Approximate values: calculated results with some random noise added.

For As for Si in plane 3 (site 1, with 4 Si as neighbours) at a contact of amorphous Ti0.50(Si,Ge)0.50 on Si0.5Ge0.5, sample 23, the energy change on segregation from the bulk expected from approximate r²SCAN (Ansatz, on VASP's structure) is about -0.70 eV.
Our approximate HSE06 estimate of the transfer energy from bulk Si to bulk Si$_{0.75}$Ge$_{0.25}$ for Ga substituting for Ge or Si at the Si$_{0.75}$Ge$_{0.25}$/Si(110) heterointerface (1.19×10¹⁴/cm²) (remark: the alloy is an ordered stand-in) is about 0.0 eV.
According to approximate r2SCAN, the upper limit on E$_{mig}$ for 3D diffusion for F migration by the vacancy mechanism in HfO2 (Pca21, polar orthorhombic, on O's site, paired with a vacancy of O, charge +1) (remark: At the highest saddle the closed shell isn't the lowest electronic state; If the spin changes on the way, to 2 unpaired electrons, the barrier in r2SCAN could be as low as 2.42 eV; If the spin changes on the way, to 2 unpaired electrons, the barrier in HSE06 could be as low as 2.57 eV; In r2SCAN, in the smaller cell, this record's own spin lies at only 1.73 eV at the highest saddle of the path with 2 unpaired electrons) equals about 3.88 eV.
For 1L-HfS$_{3}$/1L-WSSe (remark: this method failed a lab check: barrier for holes), the valence band offset E$_{v}$(bottom layer) − E$_{v}$(top layer) expected from approximate r²SCAN+rVV10 with HSE06 band edges is about 1.42 eV.
In this work, the energy barrier for three-dimensional migration for diffusion of interstitial Zr in Ge (q = +2, unpaired electrons: 2) at the approximate r2SCAN level is 1.6 eV.
Within the approximate HSE06 with spin–orbit coupling approximation, the conduction band offset E$_{c}$(second layer) − E$_{c}$(first layer) for the GaP$_{0.25}$As$_{0.75}$–Sn$_{0.03125}$Ge$_{0.96875}$ heterointerface grown on Ge(110) (remark: this method failed a lab check: barrier for electrons) takes the value -0.2 eV.
The predicted binding energy for neutral pair from neutral constituents (energy cost of separating the pair) for C on O's site next to a vacancy of O in bixbyite In2O3 (Ia-3), using approximate HSE06, is 1.68 eV.
